BaSc2Br8 (C2) by ML-DFT (r2SCAN) → static dielectric constant 7.7
AlxGa1−xAs (x = 0.125)–Ge heterointerface grown on GaAs(001) by ML-HSE06 + SOC (remark: this method failed a lab check) → electron barrier from the first layer into the second -0.06 eV
AlCdSbTe (Pca21, no. 29) by ML-r2SCANh → electronic permittivity 8.3
amorphous SiO2/HfO2 with an oxide layer of 75% Bi and 25% Sm by ML-DFT (r2SCAN) (remark: a learned potential made the glass; this method failed a lab check; the HfO2 is largely crystalline) → threshold shift -0.669 V